Rough figures, taken from calculations and perturbed at random

We ran approximate HSE06 on the nearest-neighbour pair of the N-on-O substitution and the In_Hf substitutional defect in monoclinic HfO2 and found that its neutral-state association energy is 1.87 eV.

We ran approximate HSE06 on C replacing an O atom next to Zr in place of one Si atom in α-quartz SiO2 (remark: C_O–Zr_Si(+2) may not be converged) and found that its energy lowering upon pairing, C_O(+2) + Zr_Si(0) → C_O–Zr_Si(+2) is 1.34 eV.

When the Mg_Si-Si_C pair in 4H-SiC (P63mc) is calculated with approximate HSE06, the neutral binding energy is 1.78 eV.